# Predictions of a model fitted to DFT for known or invented materials (not first-principles results)

Er3ScIn3Cu6Ni3 in Fm-3m by ML-r²SCAN -> bulk modulus B 107 GPa
Ac4SbSi2O8Br in P21/m by ML-r²SCAN+rVV10 -> bulk modulus B 84 GPa
BaEu2HgPd2O6 in P-1, #2 by ML-r²SCAN+U -> bulk modulus B 95 GPa
KNaMg2Sb2 in P4mm, #99 by ML-r²SCAN+rVV10 -> bulk modulus B 26.6 GPa
CaFeSn2N4 in P1, #1 by ML-r²SCAN -> bulk modulus B 113 GPa
Nb2V3W2 in C2/m, #12 by ML-r²SCAN -> bulk modulus B 210 GPa
Ni4Be3Ge in P4/mmm, #123 by ML-r²SCAN+rVV10 -> bulk modulus B 200 GPa
ScMg in Pmm2, #25 by ML-r²SCAN -> bulk modulus B 49.7 GPa
Sr2LaSc3Cu3O8 in Pmmn, #59 by ML-r²SCAN -> bulk modulus B 131 GPa
Tl3UGe2Se6 in C222_1, #20 by ML-r²SCAN+rVV10 -> bulk modulus B 30.0 GPa
YInTe3 in R3m by ML-r²SCAN -> bulk modulus B 21.6 GPa
Na2CeMn2BiO6 in Cmcm by ML-r²SCAN+U -> bulk modulus B 81 GPa
Pd3Ga2 in I4/mmm, #139 by ML-r²SCAN -> bulk modulus B 164 GPa
WIr5Ga4 in P4/mmm, #123 by ML-r²SCAN -> bulk modulus B 265 GPa
Nb2Pt in P42/mnm by ML-r²SCAN -> bulk modulus B 230 GPa
Np6P5Te in C2/m by ML-r²SCAN+rVV10 -> bulk modulus B 80 GPa